Compound	Space group	Method	Result
BaSrLiTi4N7	Cmcm	ML-r²SCAN with spin–orbit coupling	spin-orbit-induced spin splitting in the valence band 0.0 meV
AuGe2As	Cm	ML-r²SCAN	intensity reflection coefficient at 633 nm 47 %